Formula & Symmetry & System & Theory & Remark & Result \\
\hline
Ba$_{5}$Sb$_{4}$ & Cmce, orthorhombic & point defect $\mathrm{P_{Sb}}$ & ML-HSE06 & further charges may be stable & acceptor ionization energy (0/-) 0.75 eV \\
Sn$_{4}$PdNi$_{2}$ (11-4) surface & C2/m, monoclinic & - & ML-r2SCAN & - & WF 4.42 eV \\